Values estimated by a neural network for materials that may not exist:

ML-r²SCAN run on K₂SrGe₂O₆ (No. 20) finished: refractive index = 1.7
ML-r²SCAN run on intermetallic Y₆Co₂In (No. 71) finished: formation energy with spin-orbit coupling = -0.2 eV/atom